Output of a DFT surrogate for real and hypothetical materials:

Ba₀.₅Pb₀.₅Hf₀.₇₅Ti₀.₂₅O₃/KNbO₃ heterojunction (substrate: PbHf₀.₇₅Sn₀.₂₅O₃(001)) | an ML model of a dielectric-dependent hybrid + spin-orbit coupling (remark: this method failed a lab check) | conduction-band offset (second layer minus the first layer): -1.4 eV
Sm₅Cu₆BiN₄O₆ (I4/mmm, #139), (112) surface plane | ML-r²SCAN+rVV10 | work function: 3.7 eV
V2Si2O7 (P-31m) | ML-r²SCAN | compression modulus: 179 GPa
amorphous Sb27As16Te57 | ML-r²SCAN+D3 (remark: a learned potential made the glass) | formation energy per atom: 0.0 eV atom⁻¹
BaO₂(001) (I4/mmm) on top of InP(100) (F4̄3m), fit 2 | ML-r²SCAN+rVV10 (remark: this method failed a lab check) | interface separation energy: 0.8 J/m^2
KRbSc₂₄Te₃₀ (Cmmm, #65) | ML-HSE06 with spin-orbit coupling | estimated energy band gap: 0.0 eV
Ca₂GeO₄ (calcium orthogermanate) (P2₁/c, #14), (010) surface plane, from the bulk band edges | ML-HSE | ionization potential: 6.9 eV
LaRhAu (Cmcm), (111) surface | ML-r²SCAN | surface energy γ: 1.0 J/m^2
Ta₁₂Nb₄CoRu₃ (C2/m, #12) | ML-r²SCAN | compression modulus: 223 GPa
Hf₁₅TaO₃₂ (P1, #1), H in an interstitial position | an ML model of the study of a defect (r²SCAN, against HSE06's band edges, with one trapped carrier's self-interaction removed) (remark: further charges may be stable) | defect formation energy at mid-gap under the most favorable growth conditions: 1.2 eV
BaReO₄Cl (Pmn2₁, #31) | ML-HSE | optical permittivity ε_opt: 3.0
In₄O (R3̄m, #166) | ML-r²SCAN, from the Fermi surface | directionally averaged Drude plasma energy: 6.1 eV
Ba3ZrRu2O9 (P63/mmc), at 300 K | ML-r²SCAN | κ_lat without phonon-isotope scattering: 4 W/(m K)
LaHfVO6 (Pna21), neutral O vacancy, O-rich | ML-HSE | formation enthalpy: 3.8 eV
LaNiAg (Cmcm, #63) | ML-r²SCAN | compression modulus: 71 GPa
LiBiS2 (C2/c) | ML-r²SCAN+rVV10 | ΔEf: -0.8 eV atom⁻¹